Crystal	Method	Remark	Result
junction between InAlP (In fraction 0.75) and GaAs, coherently strained to (001)-oriented In0.75Al0.25As	ML-HSE06 + SOC	this method failed a lab check	valence band offset of In0.75Al0.25P with respect to GaAs -0.63 eV
Hg0.0625Cd0.9375S/In0.625Ga0.375As0.5Sb0.5 on InP(001)	ML-HSE06 + SOC	this method failed a lab check	valence band offset of Hg0.0625Cd0.9375S with respect to In0.625Ga0.375As0.5Sb0.5 -1.86 eV